Estimates for ideal, clean interfaces

Cmcm TaB(010) on P-6m2 ZrTe(11-20) by ML-predicted r2SCAN+rVV10 → work of separation per unit area 3.16 J m-2
LaRh(010) [Cmcm]/ZrPtGe(001) [Pnma] interface by ML-predicted r2SCAN+rVV10 → work of separation per unit area 2.53 J m-2
F-43m ZnTe(110) on R-3c LaAlO3(11-20) by ML-predicted r2SCAN+rVV10 → work of separation per unit area 0.7 J m-2
ZrGe(001) [Pnma]/RbO(001) [Immm] interface by ML-predicted r2SCAN+rVV10 (remark: this method failed a lab check: work of separation) → work of separation per unit area 0.33 J m-2
Pb(001)–baddeleyite-structured ZrO2(111) interface by ML-predicted r2SCAN+rVV10 (remark: this method failed a lab check: a work of adhesion's change between two substrates) → interface separation energy 0.42 J m-2
CoSn2(101) [I4/mcm]/Ta4AlC3(0001) [P63/mmc] interface by ML-predicted r2SCAN+rVV10 → work of separation per unit area 3.18 J m-2
PdAs2(110) [Pa-3]/HoTl(110) [Pm-3m] interface by ML-predicted r2SCAN+rVV10 → work of separation per unit area 2.29 J m-2
Ti3InN(100) [Pm-3m]/ZrGe2(010) [Cmcm] interface by ML-predicted r2SCAN+rVV10 → work of separation per unit area 3.3 J m-2